F-43m BAs(110) on P-1 Te3SeO8(001) was studied in ML-r2SCAN+rVV10 with HSE06 band edges, where its valence offset (film less substrate) equals 2.50 eV.
Within ML-HSE06 + SOC, the In<sub>0.25</sub>Al<sub>0.25</sub>Ga<sub>0.5</sub>As–Hg<sub>0.375</sub>Cd<sub>0.625</sub>S<sub>0.25</sub>Te<sub>0.75</sub> heterointerface grown on CdTe(110) (remark: this method failed a lab check) is found to have a hole barrier from the first layer into the second of 0.32 eV.
Within ML-r2SCAN+rVV10, the (11-20) surface plane of rhombohedral PdGdO (R-3m, rhombohedral) is found to have a work function of 3.25 eV.
Within ML-hybrid DFT (HSE06), the Al<sub>Mg</sub> defect in tetragonal ZnHgMg<sub>2</sub>Se<sub>4</sub> (I-42m, tetragonal) (remark: further charges may be stable) is found to have a transition level above valence band (+1/0) of 2.14 eV.
The (010) surface plane of orthorhombic Ni<sub>2</sub>Co<sub>7</sub>B (Cmcm, orthorhombic) was studied in ML-DFT (PBEsol), where its surface energy equals 2.65 J/m2.
the HgNiAsBr bilayer was studied in ML-r2SCAN+rVV10 (remark: this method failed a lab check), where its work of separation equals 0.360 J/m².
Within ML-DFT (r2SCAN), the (110) surface plane of tetragonal Sr<sub>3</sub>O<sub>7</sub> (I4/mmm, tetragonal) is found to have an adsorption energy of S by r2SCAN of -0.35 eV.
orthorhombic AlRuMo<sub>2</sub> (Immm, orthorhombic) was studied in ML-DFT (r2SCAN), where its energy of formation equals -0.29 eV/atom.
Within ML-hybrid DFT (HSE06), orthorhombic CaTlRbF<sub>6</sub> (Pmmm, orthorhombic) is found to have an estimated band gap of 5.26 eV.
the AlGaP (Al content 25%)–AlAs heterointerface grown on In<sub>0.0625</sub>Ga<sub>0.9375</sub>As(001) was studied in ML-HSE06 + SOC (remark: this method failed a lab check), where its hole barrier from the first layer into the second equals 0.17 eV.
trigonal AlMgLiH<sub>6</sub> (P321, trigonal) was studied in ML-DFT (r2SCAN), where its electronic permittivity equals 3.69.
Within ML-DFT (r2SCAN), orthorhombic Zn<sub>3</sub>NiSr<sub>2</sub> (Pmm2, orthorhombic) is found to have a bulk modulus of 43.0 GPa.
The neutral Vac<sub>S</sub> defect in monoclinic CeRb<sub>3</sub>P<sub>2</sub>S<sub>8</sub> (P2<sub>1</sub>, monoclinic) (under sulfur-rich conditions) was studied in ML-DFT (r2SCAN), where its defect formation energy equals 1.39 eV.
Within ML-DFT (r2SCAN), amorphous Co85Si15 (remark: a learned potential made the glass) is found to have a formation energy of -0.02 eV/atom.
YIr on Si(111) was studied in ML-DFT (r2SCAN), where its interface energy equals -0.27 J/m².
WGe<sub>2</sub> on a β-Ga<sub>2</sub>O<sub>3</sub>(100) substrate was studied in ML-DFT (r2SCAN), where its interface energy equals 1.90 J/m².